Compound, Space group, Theory, Workfunction [eV]
(01-12)-oriented Co2La2Si surface, "R-3m, #166", ML-r2SCAN+rVV10, 2.9